Source of all values: a machine-learned model estimating the named method's output, not calculations or measurements. Some random noise has been added.

The ML-predicted r2SCAN meta-GGA functional places the segregation energy (negative when the best interface site is more stable than a site inside the semiconductor) for Ga substituting for Si placed at the TaB₂-on-SiGe(110) interface (remark: an idealized interface) at -0.4 eV.
The value we adopt for the ML-predicted r2SCAN meta-GGA segregation energy per dopant atom of In at a site normally held by Ge at an interface site in the VSi₂/Ge(110) stack (remark: an idealized interface) is -0.6 eV.
If ML-predicted r2SCAN meta-GGA is used for one Pt atom in an interstitial position at the interface between WNi₄ and Si(110) (remark: an idealized interface), the resulting segregation energy (negative when the best interface site is more stable than a site inside the semiconductor) is -2.4 eV.
Question: For substitutional Bi on the Ge site at the Lu₃Si₅ (AlB2 type with ordered vacancies)/Ge(110) interface (remark: an idealized interface), what is the dopant segregation energy (best interface site relative to the semiconductor interior, negative if the interface is preferred) in ML-predicted r2SCAN meta-GGA? Answer: -1.0 eV.
The value we adopt for the ML-predicted r2SCAN meta-GGA bulk-to-interface transfer energy (dopant energy at the best interface site minus that in the semiconductor) of an interface between TaCr₂ (relaxed from COD 1527318) and Si(111) containing a single Ni interstitial (remark: an idealized interface) is about -1.54 eV.
For one Zn atom in place of a host Si atom sitting between the Sc₂O₃ film and the Si₃Ge(001) surface (remark: an idealized interface; a learned potential made the glass), we find the ML-predicted r2SCAN meta-GGA interfacial segregation energy (energy at the preferred interface site, taking the semiconductor interior as zero) to be -0.5 eV.
System: the ScAg (relaxed from COD 1509537)/Si(110) heterointerface hosting the W_i defect (remark: an idealized interface); functional: ML-predicted r2SCAN meta-GGA; best-site segregation energy (interface minus semiconductor interior): -2.8 eV.
For the solute segregation energy (energy with the dopant at its preferred interface site less that with it in the semiconductor) for one Mo atom in an interstitial position in the interfacial region of Tm/SiGe(100) (remark: an idealized interface), the ML-predicted r2SCAN meta-GGA value is -1.8 eV.
In ML-predicted r2SCAN meta-GGA, the segregation energy (final minus initial energy as the dopant leaves the semiconductor interior for the best interface site) associated with a single Co interstitial at the interface between Sc₀.₉Si₀.₁O₁.₅₅ and Ge(100) (remark: an idealized interface; a learned potential made the glass) is -1.42 eV.
We consider Al₂Mg₂O₅ on Si(100) with an extra Au atom between lattice sites at the interface (remark: an idealized interface; a learned potential made the glass), for which the ML-predicted r2SCAN meta-GGA bulk-to-interface segregation energy is -1.9 eV.
Method: ML-predicted r2SCAN meta-GGA; property: segregation energy (negative when the best interface site is more stable than a site inside the semiconductor); structure: Al (fcc) on Ge(100) with one B atom in place of a host Ge atom at the interface (remark: an idealized interface); value: -0.5 eV.
Based on ML-predicted r2SCAN meta-GGA, the interfacial segregation energy (energy at the preferred interface site, taking the semiconductor interior as zero) for the HfSn/Ge(100) heterointerface hosting Mg substituting for Ge (remark: an idealized interface) is estimated at -2.43 eV.
If ML-predicted r2SCAN meta-GGA is used for substitutional Ga located at the Si(100)/Lu₀.₈Ti₀.₂O₁.₆ boundary (remark: an idealized interface; a learned potential made the glass), the resulting bulk-to-interface segregation energy is 0.5 eV.
The value we adopt for the ML-predicted r2SCAN meta-GGA segregation energy (minimum dopant energy over interface sites minus its energy within the semiconductor) of an extra Mn atom between lattice sites at the Sc/Si(100) interface (remark: an idealized interface) is -2.2 eV.
